Predictions of a model fitted to DFT for real and hypothetical materials (not calculations):

[ML-r2SCAN+rVV10 with HSE06 band edges] film of t-ZrO2(100) on triclinic Ca2V2O7(100): valence band discontinuity ΔEv (positive if higher in the film) = 0.5 eV
[ML-r2SCAN] Co with Fe in solid solution (800 K): Gibbs energy of GB segregation = -0.2 eV
[ML-r2SCAN] amorphous (TiO2)0.889(Ta2O5)0.111 (remark: a learned potential made the glass): total dielectric constant (electronic + ionic) = 29
[ML-r2SCAN with HSE06 band edges] calcium peroxide (C2/c, monoclinic), point defect F_O (remark: further charges may be stable): transition level ε(1+/0) measured from the VBM = 1.1 eV